Estimates, from a fitted model

# ML-estimated elastic modulus [GPa]; ML-estimated ΔH_f [eV/atom]
CuPd3, 139, -0.08
OTa2, 313, -1.38
Sb3Mo2Pd3W6, 173, -0.01
C7Hf3S3Ti7, 329, -1.27
CaMn3N, 160, -0.53
Ca2NdO6Ta, 184, -3.46
Zr2.43Ni2Sn0.57, 146, -0.58
Eu0.08Y0.92Si2Ta, 207, -0.74